- monoclinic Cs2ZnPd2O6 [C2/m]: ML-r2SCAN meta-GGA energy of formation -1.1 eV per atom
- tetragonal In2Hg2O5 [P4bm]: ML-r²SCAN+rVV10 energy of formation -1.1 eV per atom
- SrGd2S3 [Cmme]: ML-r2SCAN meta-GGA energy of formation -2.3 eV per atom
- ZnSrSi2O6 [P-1]: ML-r2SCAN meta-GGA energy of formation -2.9 eV per atom